# Output of a DFT surrogate for real and hypothetical materials (not calculations)

C2/c Bi2Se3O10(100) on R-3 BaSnF6(11-20) by ML-r²SCAN+rVV10 with HSE06 band edges -> valence band step from BaSnF6 to Bi2Se3O10 2.56 eV
potassium hexafluorosilicate (110) (Fm-3m)/RbDyO2(0001) (R-3m) heterojunction by ML-r²SCAN+rVV10 with HSE06 band edges (remark: 4f levels left out) -> valence band step from RbDyO2 to K2SiF6 -7.22 eV
C2/m HgCdO2(11-1) on P4mm BaTiO3(110) by ML-r²SCAN+rVV10 with HSE06 band edges -> valence band step from BaTiO3 to HgCdO2 0.29 eV
P21/c Nd2SiO5(100) on P42/mnm SnO2(100) by ML-r²SCAN+rVV10 with HSE06 band edges (remark: 4f levels left out) -> valence band step from SnO2 to Nd2SiO5 0.95 eV
gallium antimonide (100) (F-43m)/lithium chloride (100) (Fm-3m) heterojunction by ML-r²SCAN+rVV10 with HSE06 band edges -> valence band step from LiCl to GaSb 4.04 eV
I4/mmm Ba2ZrS4(001) on P63/mmc WSe2(0001) by ML-r²SCAN+rVV10 with HSE06 band edges -> valence band step from WSe2 to Ba2ZrS4 -0.05 eV
strontium hydride bromide (001) (P4/nmm)/potassium auride oxide (110) (Pm-3m) heterojunction by ML-r²SCAN+rVV10 with HSE06 band edges -> valence band step from K3AuO to SrHBr -3.90 eV
molybdenum disulfide (0001) (P63/mmc)/TaVO5(100) (Pnma) heterojunction by ML-r²SCAN+rVV10 with HSE06 band edges -> valence band step from TaVO5 to MoS2 3.10 eV
barium hydride chloride (001) (P4/nmm)/chromium nitride (100) (Fm-3m) heterojunction by ML-r²SCAN+rVV10 with HSE06 band edges -> valence band step from CrN to BaHCl -2.04 eV
Cmc21 Ge2ON2(110) on I-42d CuInS2(101) by ML-r²SCAN+rVV10 with HSE06 band edges -> valence band step from CuInS2 to Ge2ON2 -1.95 eV
TiPtSn(110) (F-43m)/Ga7Te10(01-12) (R32) heterojunction by ML-r²SCAN+rVV10 with HSE06 band edges -> valence band step from Ga7Te10 to TiPtSn 0.33 eV
Fd-3m ZnGa2O4(110) on Ia-3 Dy2O3(110) by ML-r²SCAN+rVV10 with HSE06 band edges (remark: 4f levels left out) -> valence band step from Dy2O3 to ZnGa2O4 -0.51 eV